Provenance: each value below was estimated by a machine-learned model emulating the named method, and none was calculated or measured. Some random noise has been added.

ML-HSE06 predicts the defect binding energy (pair and separate parts all uncharged, positive means bound) for the Br_C substitutional defect directly beside S on the C sublattice in 3C-SiC to be 0.2 eV.
When an extra Sc atom between lattice sites placed at the Hf5Si3 (Mn5Si3 type)-on-Ge(110) interface (remark: an idealized interface) is treated with ML-r2SCAN, the segregation energy (best interface site versus semiconductor bulk, negative values favour pile-up) is -2.77 eV.
Evaluating the binding energy for one Hf atom in an interstitial position immediately neighbouring one Na atom in place of a host Ge atom in germanium (remark: all defects neutral) with ML-HSE06 gives 3.2 eV.
In this work, the interface segregation energy for the Mo (bcc)/Ge(001) interface with substitutional Be (remark: an idealized interface) at the ML-r2SCAN level is -1.0 eV.
Entry for the Cl_i defect at the plane of contact between Hf and Ge(110) (remark: an idealized interface): ML-r2SCAN minimum segregation energy (interface minus semiconductor interior, at the most favourable site) = -3.3 eV.
For the nearest-neighbour pair of Ti substituting for Ge and substitutional Sn in germanium (remark: all defects neutral), the binding energy at the ML-HSE06 level of theory is about 0.6 eV.
The value we adopt for the ML-r2SCAN work of separation (relaxed, with the impurity staying on whichever surface gives the lower energy) of Au(001) on rock salt-type NaF(001) with 11.5 atoms/nm² of P trapped beneath the film (remark: not checked against measurements) is 0.01 J/m².
We report the ML-r2SCAN+rVV10 work of separation (relaxed separated slabs minus the joined interface, per unit area, with the impurity on its preferred side) for an interface holding a sheet density of 1.3e15 C atoms per cm² between Pt(111) and CaF2(111) (fluorite structure) (remark: this method failed a lab check: a work of adhesion's change between two substrates) as 0.4 J/m2.
Method: ML-HSE06; property: neutral-pair binding energy; structure: an extra Ni atom on the monolayer with As on the W sublattice as its nearest neighbour in monolayer WSe2; value: 2.94 eV.
